Surrogate-model predictions

monoclinic hafnium(IV) oxide, As_{O}-F_{O} / ML-hybrid DFT (HSE06) / binding energy (positive if they attract) (As_O(+1) + F_O(+1) → As_O–F_O(+2)): 0.17 eV